ML estimates for possibly hypothetical materials (not simulated directly):

ML-HSE06 on a learned potential's paths run on GaAlSb₂ [I-42d], Al vacancy migration, ion charge: 3, path: the easiest finished: diffusion energy barrier = 1.78 eV
ML-r2SCAN+rVV10 with HSE06 band edges run on RbSb₄F₁₃ [I4/m], Y_Rb (remark: further charges may be stable) finished: acceptor ionization energy (−1/0) = 4.70 eV
ML-r2SCAN with HSE06's shift run on amorphous O₀.₆₂Sb₀.₃₈ (remark: a learned potential made the glass; this method failed a lab check) finished: predicted Eg (Tauc) = 3.30 eV
ML-r2SCAN+U run on SrLaTaVO₆ [Pc] finished: predicted E_gap = 1.60 eV
ML-DFT (r2SCAN) run on Ba3ZnS4 [I-42m], (102) surface finished: valence band maximum below the vacuum level = 4.30 eV
ML-DFT (r2SCAN) run on Y₄Hf₅Zr₂N₁₁ (201) [Cm] finished: workfunction = 2.03 eV
ML-DFT (r2SCAN) run on V₄Co₅As₅ [I-4] finished: modulus of rigidity (G) = 88 GPa
ML-r2SCAN+rVV10 with HSE06 band edges run on BaIn₂Se₄ [Fddd], Zr_In (remark: further charges may be stable) finished: trap level Et − Ev (0/+1) = 2.16 eV